Nb2V5W4 [P-1, no. 2] by ML-r²SCAN → ħω_p 5.37 eV
Li2GaAl3O4N2 [P21/c, no. 14] by ML-r2SCAN+rVV10 → effective mass of holes 2.84 m0
RaPbSe3 [P21/c, no. 14] by ML-HSE → estimated Eg 1.03 eV
Cr2TiSe4(100) [C2/m, no. 12] by ML-r²SCAN → surface energy γ 0.63 J/m^2
Ca3Sb3TeAu [P212121, no. 19] by ML-r²SCAN → K0 42.4 GPa
SrTiO3/BaZr0.75Ti0.25O3 on LaScO3(001) by an ML model of a dielectric-dependent hybrid+SOC (remark: this method failed a lab check) → conduction band lineup (second layer measured from the first layer) 0.50 eV
Ge3O3N2 [Cm], interstitial N by ML-r2SCAN with HSE06 band edges (remark: further charges may be stable) → acceptor ionization energy (0/−) 2.72 eV
Ta2PtSe6 [C2/m, no. 12] by ML-r2SCAN+rVV10 → E_f -0.77 eV/atom